Machine-learning estimates, not calculations

{"formula": "diamond cubic silicon", "case": "Fe interstitial neighboring a Cr interstitial", "xc": "ML-hybrid DFT (HSE06)", "binding energy for Cr_i (q = +1) + Fe_i (q = 0) → (Cr_i-Fe_i) (q = +1) (isolated defects minus complex) [eV]": 0.45}
{"formula": "HfZrO4", "sg": "Pc", "case": "Be on Hf's site next to La on Zr's site, an ordered alloy", "xc": "surrogate hybrid DFT (HSE06)", "binding energy for Fermi level at the host's own trapped hole's level (isolated defects minus complex) [eV]": 1.38}
{"formula": "β-silicon nitride", "sg": "P63/m", "case": "Si antisite on the N site neighboring Cd incorporated on the Si sublattice", "xc": "ML-predicted hybrid DFT (HSE06)", "binding energy for Cd_Si (q = +1) + Si_N (q = +2) → (Cd_Si-Si_N) (q = +3) (isolated defects minus complex) [eV]": 6.91}
{"formula": "monoclinic HfO2", "sg": "P21/c", "case": "Al on Hf's site next to a vacancy of Hf", "xc": "estimated hybrid DFT (HSE06)", "binding energy for neutral pair from neutral constituents (isolated defects minus complex) [eV]": 1.17}
{"formula": "wurtzite aluminum nitride", "sg": "P63mc", "case": "Mn interstitial neighboring Fe incorporated on the Al sublattice", "xc": "ML-estimated hybrid DFT (HSE06)", "binding energy for Fermi energy at mid-gap (isolated defects minus complex) [eV]": 1.01}
{"formula": "4H-silicon carbide", "case": "Te incorporated on the C sublattice neighboring Be incorporated on the C sublattice", "xc": "surrogate hybrid DFT (HSE06)", "binding energy for Fermi energy at mid-gap (isolated defects minus complex) [eV]": 2.06}
{"formula": "wurtzite gallium(III) nitride", "sg": "P63mc", "case": "N self-interstitial neighboring Nb incorporated on the Ga sublattice", "xc": "ML-estimated hybrid DFT (HSE06)", "binding energy for Fermi energy at the valence band edge (isolated defects minus complex) [eV]": -1.3}
{"formula": "alpha-quartz silicon dioxide", "sg": "P3221", "case": "O self-interstitial neighboring Al incorporated on the Si sublattice", "xc": "ML-predicted hybrid DFT (HSE06)", "binding energy for Fermi energy at the conduction band edge (isolated defects minus complex) [eV]": -1.47}
{"formula": "beta-gallia", "sg": "C2/m", "case": "H interstitial neighboring La incorporated on the Ga sublattice", "xc": "surrogate hybrid DFT (HSE06)", "binding energy for La_Ga (q = +1) + H_i (q = +1) → (La_Ga-H_i) (q = +2) (isolated defects minus complex) [eV]": -0.06}
{"formula": "2H-molybdenum(IV) sulfide", "case": "F interstitial neighboring Hf incorporated on the Mo sublattice", "xc": "estimated hybrid DFT (HSE06)", "binding energy for Hf_Mo (q = -1) + F_i (q = -1) → (Hf_Mo-F_i) (q = -2) (isolated defects minus complex) [eV]": -0.01}
{"formula": "diamond-cubic Ge", "sg": "Fd-3m", "case": "vacancy of Ge next to interstitial K", "xc": "surrogate hybrid DFT (HSE06)", "binding energy for neutral pair from neutral constituents (isolated defects minus complex) [eV]": 1.51}